| Compound | Symmetry | System | Method | Remark | Ionization energy [eV] |
|---|---|---|---|---|---|
| orthorhombic CsHoSiS4 | P212121, #19 | (1 0 0) surface | ML-r2SCAN+rVV10 | 4f levels left out | 4.46 |
| monoclinic NaCuUTe3 | P21, #4 | (0 0 1) surface | ML-r²SCAN | - | 3.72 |